Estimates for ideal, clean interfaces

At the ML-estimated r²SCAN+rVV10 level, anti-ThCr2Si2-type Gd2BiO2 (001) on monoclinic HfTe3 (001) shows a work of separation of 2.16 J/m².
At the ML-estimated r²SCAN+rVV10 level, Fm-3m Co(100) on Pmc21 AlInN2(100) [wurtzite (11-20)] (remark: this method failed a lab check: work of separation) shows a work of separation of 2.35 J/m².